Surrogate-model predictions

crystal & space group & system & functional & remark & result \\
\hline
monoclinic HfO2 & P21/c & nearest-neighbor pair of Sr at a Hf site and a Cu_Hf substitution & surrogate HSE06 & - & energy gain upon Cu_Hf(-1) + Sr_Hf(-2) → Cu_Hf–Sr_Hf(-3) 0.58 eV \\
α-Al2O3 & R-3c & Re at an Al site beside Ag substituting for Al & surrogate HSE06 & - & Fermi-level-dependent binding energy at the conduction band's bottom -1.07 eV \\
4H-SiC & - & P_C-Se_Si complex & estimated HSE06 & - & Fermi-level-dependent binding energy at mid-gap -0.26 eV \\
monoclinic ZrO2 & - & Ba_Zr-Sr_Zr complex & ML-estimated HSE06 & - & E_B (neutral) 1.54 eV \\
GeO2 & P3121 & B on interstitial sites in charge state +3, α-quartz & ML-HSE06 & - & rate-limiting migration barrier 0.78 eV \\
h-BN & P63/mmc & interstitial Cu directly beside an extra Fe atom between lattice sites & ML-HSE06 & shallow levels aren't counted & thermodynamic charge transition level (0/-1) from the valence band 4.48 eV \\
wurtzite GaN & - & Mo(i)^+4 & ML-predicted r2SCAN & - & hopping barrier for long-range diffusion 1.7 eV \\